ML-DFT-r2SCAN gives the Os/GaN (101̄0) interface an interface energy of 3.31 J/m².

ML-DFT-r2SCAN predicts that the Zr₃Cu₄Si₂/β-Ga₂O₃ (100) interface has an interface energy of -2.09 J/m².

ML-DFT-r2SCAN predicts that the VN/InAs (110) interface has an interface energy of 0.98 J/m².

ML-DFT-r2SCAN predicts that the Pt₃In/AlGaN₂ (0001̄) interface has an interface energy of 1.40 J/m².

ML-DFT-r2SCAN gives the Mn₅Si₃/Si (001) interface, with P segregation an interface energy of 2.45 J/m².

ML-DFT-r2SCAN predicts that the Er₅Ga₃/AlGaN₂ (0001̄) interface has an interface energy of -0.11 J/m².

ML-DFT-r2SCAN predicts that the MgGa₂/Si (110) interface has an interface energy of 0.77 J/m².

ML-DFT-r2SCAN predicts that the Mg₅Ga₂/6H-SiC (0001̄) interface has an interface energy of 1.32 J/m².

ML-DFT-r2SCAN gives the Pt₂Ga₃/AlP (110) interface an interface energy of 0.90 J/m².

ML-DFT-r2SCAN gives the YGe/4H-SiC (0001) interface an interface energy of 1.86 J/m².

ML-DFT-r2SCAN predicts that the Sc/CdSe (101̄0) interface has an interface energy of -2.31 J/m².

ML-DFT-r2SCAN gives the W₂B/AlSb (110) interface an interface energy of 1.83 J/m².

ML-DFT-r2SCAN predicts that the Ti₄P₃/ZnO (0001) interface has an interface energy of -2.03 J/m².

ML-DFT-r2SCAN gives TiS on CdS(0001) an interface energy of -0.14 J/m².

ML-DFT-r2SCAN predicts that the Pd₂Ge/BAs (001) interface has an interface energy of 0.88 J/m².

ML-DFT-r2SCAN predicts that the Mo₃Ge/diamond (110) interface has an interface energy of 4.03 J/m².

ML-DFT-r2SCAN predicts that the Nb₃Ga/N-terminated diamond (111) interface has an interface energy of 4.33 J/m².

ML-DFT-r2SCAN predicts that the PtGe/AlGaN₂ (101̄0) interface has an interface energy of 1.68 J/m².

ML-DFT-r2SCAN predicts that the PdGa₅/Ge (001) interface has an interface energy of 0.54 J/m².

ML-DFT-r2SCAN predicts that the MgRh/β-Ga₂O₃ (2̄01) interface has an interface energy of -0.72 J/m².

ML-DFT-r2SCAN gives the FeGe/6H-SiC (0001) interface an interface energy of 2.24 J/m².

ML-DFT-r2SCAN predicts that the VZn₃/ZnO (101̄0) interface has an interface energy of 1.20 J/m².

ML-DFT-r2SCAN predicts that the Pt₂Ge/AlGaAs₂ (001) interface has an interface energy of 0.23 J/m².

ML-DFT-r2SCAN gives the Ta₂B/ZnO (0001̄) interface an interface energy of -1.12 J/m².

ML-DFT-r2SCAN gives the Ni₂B/diamond (110) interface an interface energy of 4.10 J/m².

ML-DFT-r2SCAN gives the CuS₂/Ge (001) interface an interface energy of -0.02 J/m².

ML-DFT-r2SCAN predicts that the Zr₅Si₃/InP (110) interface has an interface energy of -0.07 J/m².

ML-DFT-r2SCAN gives WIr3 on InGaP2(110) an interface energy of 1.09 J/m².

ML-DFT-r2SCAN gives ZrIr3 on InAs(001) an interface energy of 0.75 J/m².

ML-DFT-r2SCAN gives ZrNi3 on β-Ga2O3(001) an interface energy of -0.31 J/m².

ML-DFT-r2SCAN predicts that the Nb₃Ga/CdS (0001̄) interface has an interface energy of -0.26 J/m².

ML-DFT-r2SCAN gives the Bi/GaP (001) interface an interface energy of 0.79 J/m².